ML estimates (not first-principles results)

ML-r2SCAN run on tetragonal SrMg₆Ag₂ (space group P4/mmm) finished: average speed of sound = 2.5 km s⁻¹
ML-r2SCAN shifted to the HSE06 gap run on La3Ga5O12 (space group Ia-3d) finished: long-wavelength refractive index = 1.9